Note: every value here is a machine-learned estimate of the named method's result; none was calculated or measured. Some random noise has been added.

Applied to the B_Si substitutional defect at an interface site in the Bi (arsenic type)/Si(001) stack (remark: an idealized interface), ML-DFT (r2SCAN) gives the segregation energy per dopant atom as -0.49 eV.
The ML-DFT (r2SCAN) functional places the dopant segregation energy (positive if the dopant prefers the semiconductor interior to every interface site) for a single N atom replacing Si at the interface of SiGe(110) with an overlayer of Pt (fcc) (remark: an idealized interface) at -1.74 eV.
For substitutional In on the Ge site at the interface that Ge(001) forms with Ti5Si3 (remark: an idealized interface), the bulk-to-interface segregation energy expected from ML-DFT (r2SCAN) is -0.9 eV.
When Zn on the Ge sublattice sitting between the V5Si3 film and the Ge(001) surface (remark: an idealized interface) is treated with ML-DFT (r2SCAN), the interface segregation energy (lowest-energy interface site minus semiconductor bulk site) is about -1.1 eV.
The ML-DFT (r2SCAN) functional places the segregation energy (final minus initial energy as the dopant leaves the semiconductor interior for the best interface site) for the N_Si substitutional defect at the interface that Si(111) forms with Ga (remark: an idealized interface) at -1.3 eV.
For reference, the ML-DFT (r2SCAN) interfacial dopant segregation energy for substitutional As at an interface site in the NiP/Si(110) stack (remark: an idealized interface) is -0.9 eV.
The ML-DFT (r2SCAN) value of the bulk-to-interface transfer energy (dopant energy at the best interface site minus that in the semiconductor) for the Li_i defect at an interface site in the TiAl/Si(111) stack (remark: an idealized interface) is about -0.90 eV.
For a system consisting of the YZn3/Si(110) interface with vanadium at an interstitial site (remark: an idealized interface), the ML-DFT (r2SCAN) interfacial segregation energy (energy at the preferred interface site, taking the semiconductor interior as zero) is -1.3 eV.
We consider Mg on a host lattice site at the interface of Li (bcc) on Ge(001) (remark: an idealized interface), for which the ML-DFT (r2SCAN) segregation energy (negative when the best interface site is more stable than a site inside the semiconductor) is -1.4 eV.
For a system consisting of the B-on-Si substitution at the interface of Si(111) with an overlayer of YGa (remark: an idealized interface), the ML-DFT (r2SCAN) dopant segregation energy (positive if the dopant prefers the semiconductor interior to every interface site) is -0.46 eV.
Next is the Al_Si substitutional defect at an interface site in the ErGa2 (relaxed from COD 1525485)/SiGe(001) stack (remark: an idealized interface), where ML-DFT (r2SCAN) puts the segregation energy (best interface site versus semiconductor bulk, negative values favour pile-up) at about -1.13 eV.
Within ML-DFT (r2SCAN), the segregation energy for an interface between Ni3Ge (Cu3Au type) and Ge(111) containing Zn at an interstitial site (remark: an idealized interface) comes to about -2.19 eV.
